Ta₃ZnGa₅O₁₆ (P2/c), Ga diffusion via vacancies, ion charge: 3, path: the easiest by ML-r2SCAN on a learned potential's paths -> Em 1.71 eV
La₂Mn₂O₇ (Fd3̄m), La interstitial migration, ion charge: 3, path: the easiest by ML-HSE06 on a learned potential's paths -> Em 2.53 eV
Sc₂ZrGaO (P4/mmm), O diffusion via vacancies, path: the easiest by ML-r2SCAN on a learned potential's paths -> Em 2.52 eV
CsLi2BS3 (Pnma), Cs migration by the vacancy mechanism, charge: 1, path: the easiest by ML-r2SCAN on a learned potential's paths -> Em 0.41 eV
MgAl₂O₄ (Fd3̄m), O diffusion via vacancies, ion charge: -2, path: the easiest by ML-HSE06 on a learned potential's paths -> Em 1.04 eV
Mg₂HgF₆ (P3̄1m), F diffusion via vacancies, ion charge: -1, path: the easiest by ML-HSE06 on a learned potential's paths -> Em 0.55 eV
Fe2SiO4 (P21/c), Fe migration by the interstitial mechanism, charge: 2, path: the easiest by ML-HSE06 on a learned potential's paths -> Em 1.06 eV
Ti₂Co₂GeTe (I4̄2d), Co diffusion via vacancies, ion charge: 2, path: the easiest by ML-HSE06 on a learned potential's paths -> Em 2.08 eV